| Crystal | Space group | Functional | Estimated energy band gap [eV] |
|---|---|---|---|
| MgLi8S10 | I41md | ML-DFT-HSE06 | 2.6 |
| YHfMg9CoSb6As2 | P6_3mc | ML-DFT-HSE06 | 0.4 |
| Sn3PH9 | P2_1/c | ML-DFT-HSE06 | 4.0 |
| ZrSeSO8 | Pmma | ML-DFT-HSE06 | 5.0 |
| Eu3InAgRuO9 | P2/m | ML-DFT-HSE06 | 1.0 |
| Ba11BeSb9 | Iba2 | ML-DFT-HSE06 | 0.1 |
| SrCuNi2F8 | P1 | ML-DFT-HSE06 | 4.4 |
| S4C | Cm | ML-GW (G0W0 from r2SCAN) | 3.5 |
| BaInO | Pmma | ML-DFT-HSE06 | 0.0 |
| CsYCdS3 | Cmcm | ML-G0W0 with spin-orbit coupling | 4.4 |
| Mg2CdZnTe4 | Cm | ML-DFT-HSE06 | 2.4 |
| Y5Sc5Si2Te10 | C2/m | ML-DFT-HSE06 | 0.0 |
| Al2(CN2)3 | R-3c | ML-DD-r2SCANH with spin-orbit coupling | 5.4 |
| MgZnCd4Te6 | Imm2 | ML-DFT-HSE06 | 1.9 |
| LaPoCl | P4/nmm | ML-DFT-HSE06 | 1.0 |
| AlGaS2 | C2/c | ML-DFT-HSE06 | 2.0 |
| C12H8As2O4Zn | Fdd2 | ML-DFT-HSE06 | 4.5 |
| CuSnOPu | Pmc2_1 | ML-DFT-HSE06 | 0.0 |
| K2CrCl6 | P-1 | ML-DFT-HSE06 | 1.2 |
| Rb3PaSe4 | Cmmm | ML-DFT-HSE06 | 2.1 |
| Ti6InBi | P-6m2 | ML-DFT-HSE06 | 0.0 |
| AgCu4ZnO8 | I-4m2 | ML-DFT-HSE06 | 0.0 |
| Sc7Ga24AsO48 | P1 | ML-DFT-HSE06 | 3.5 |
| Sc4NAl | C2/m | ML-DFT-HSE06 | 0.0 |
| BaHg3Hf4O12 | R3 | ML-DFT-HSE06 | 3.2 |
| ZnMgGe2As4 | I-4 | ML-DFT-HSE06 | 1.2 |
| LiTlMgF6 | P42nm | ML-G0W0 with spin-orbit coupling | 7.3 |
| LiCaMgSiN3 | C2/m | ML-DFT-HSE06 | 4.2 |
| YCrSeS | R3m | ML-DFT-HSE06 | 0.0 |
| CaGe2B2O8 | Pnma | ML-DFT-HSE06 | 6.1 |
| Rb2Co2BrF7 | Pnma | ML-DFT-HSE06 | 2.4 |
| SrNi4O8 | P2/c | ML-DFT-HSE06 | 1.9 |